Machine-learning estimates, not calculations

crystal, space group, system, functional, result
tetragonal ZrO2, -, Cu(i) with charge 0, ML-r2SCAN, diffusion barrier 1.43 eV
SiC, F-43m, "vacancy-assisted Hf on Si sites (with V_Si) [0], 3C", ML-r2SCAN, long-range migration barrier 5.36 eV
Al2O3, R-3c, "Fe migration by the vacancy mechanism, corundum, on Al's site, paired with a vacancy of Al, charge -1", ML-estimated HSE06, migration energy 2.66 eV
BAs, -, "Ta interstitial with charge +4, zinc-blende", ML-HSE06, migration barrier 2.71 eV